Predictions of a model fitted to DFT.

BVO (I41/a), Mo_V defect by ML-DFT-HSE06 (remark: further charges may be stable) → (0/−) defect level above the top of the valence band 3.28 eV
GeSiB5 (C2) by ML-r2SCAN+rVV10 → ΔHf 0.00 eV per atom
Sc9Rh12Hg5 (Cmmm), (010) surface by ML-DFT-r2SCAN → surface energy per unit area 0.49 J m⁻²
AlSbBr6 (C2) by ML-r2SCAN+rVV10 → effective hole mass 2.32 m₀
YRu4Sb12(211) surface (Im-3) by ML-RPBE → RPBE ΔE_ads(*O) 0.00 eV
Ga2AsP(110)–Re interface by ML-DFT-r2SCAN → interface energy 1.40 J m⁻²
amorphous Al2O3–largely disordered W3Ni interface by ML-DFT-r2SCAN (remark: a learned potential made the glass; this method failed a lab check) → effective work function 4.27 eV
BaZnSn2Se6(010) surface (P1), from the bulk band edges by ML-r2SCAN+rVV10 → VBM depth below vacuum 5.98 eV
Mg3Pd7P2 (Cmmm) by ML-DFT-HSE06 → estimated bandgap 0.00 eV
La3CoIn3Sn2 (C2/c) by ML-DFT-r2SCAN → B0 60 GPa
AlAs(110)–Lu interface by ML-DFT-r2SCAN → interface energy -1.92 J m⁻²
non-crystalline B81H19 (2.335 g/cc) by ML-r2SCAN+rVV10 (remark: a learned potential made the glass) → formation energy 0.19 eV per atom
LiSnCl3 (Cmc21) by ML-r2SCAN+rVV10 → effective hole mass 2.07 m₀
B20 PdGa(110) on monoclinic Ba2ZnO3(010) by ML-r2SCAN+rVV10 with HSE06 band edges (remark: this method failed a lab check) → electron barrier height 2.42 eV
ML GeS/CoSi2(110) by ML-r2SCAN+rVV10 → unrelaxed interfacial cleavage energy 1.81 J m⁻²
Ti2TaZn2 (I4/mmm) by ML-DFT-r2SCAN → modulus of rigidity (G) 57 GPa